Values estimated by a neural network for materials that may not exist

According to ML-DFT-r2SCAN, Rb$_6$Ag$_{18}$Se$_3$OF$_{20}$ [P4/nmm] has an estimated bandgap of 0.00 eV. At the ML-DFT-r2SCAN level, ScPt2Au [P4/mmm] shows an estimated bandgap of 0.00 eV.